Estimates, from a fitted model

For each compound: ML-estimated Debye temperature [kelvins]; ML-estimated volume per atom [Å³]
Mg₃Ta₂Mn₉Nb₂C₇, 466, 11.8
Ga1.7Cu0.3S2.6, 319, 21
NaDyZn2Se4, 222, 24
Ba₀.₆₆Eu₀.₃₄Ge₃Pt, 248, 21
Ta3CdS6, 237, 20
Ba0.31FeK0.69O3, 379, 13.6
La3Cu2B2N3, 351, 15.0
TaBrO, 210, 18.8
CoZnSb (space group F4̄3m), 317, 17.2
BaIrGe, 169, 26
SrTbSb, 218, 32
B₂.₃Mo₅P₀.₇ (space group I4/mcm), 501, 12.1
Ca₂TbIn₂Os₂, 217, 23
NbBaS₂, 278, 23
Pr₀.₉₅Lu₀.₀₅Ni₀.₇₄Bi₁.₉ (space group P4/nmm), 188, 26
Ti0.816Mn19.584Ge3.9Ru5.7, 408, 13.3
EuNbRh3, 249, 16.7
GdFe₃Si₂, 447, 14.5
CrO1.8Se0.2, 598, 10.3
Ni₆Sn₂B, 322, 12.0
ZnSiAs₁.₈₄P₀.₁₆, 356, 21
Ba₀.₂₁Sr₀.₇₉LaNiO₄, 387, 13.3
Na₂Ti₂Bi₂O, 177, 21
Ni₀.₈Pd₀.₂, 399, 11.8